Formula, Space group, System, Theory, Remark, Result
Sr2GeS4, Ama2, -, ML-r2SCAN, without LO-TO splitting, highest-frequency Γ mode without LO–TO splitting 396 cm-1
Sb8P10Te50Se32 glass (at.%), -, -, ML-r2SCAN+rVV10, a learned potential made the glass, density 5.13 g/cm^3
Ag2 Au4 Ru9, "P-3m1, no. 164", -, ML-r2SCAN, -, plasma energy ħω_p 4.96 eV
ScRu contact to ZnSe(001), -, -, ML-r2SCAN, -, interfacial energy γ -0.62 J/m2
SrTi0.25Sn0.75O3/Sr0.5Ca0.5Zr0.5Hf0.5O3 heterojunction on SrTiO3(001), -, -, an ML model of a dielectric-dependent hybrid with spin–orbit coupling, this method failed a lab check, conduction band discontinuity ΔE_c (positive if higher in the second layer) 0.85 eV
As2 S6 Sb4 Se3, "R-3m, no. 166", "interstitial S diffusion, ion charge: 2, path: the easiest", ML-HSE06 on a learned potential's paths, -, barrier height for migration 0.59 eV
Au18 Cr2 Rh9 Sn4 Zn3, "P-1, no. 2", -, ML-r2SCAN, -, predicted E_gap 0.00 eV
HfGa3 contact to Si(110), -, -, ML-r2SCAN with HSE06 band edges, this method failed a lab check, Schottky barrier to the conduction band 0.45 eV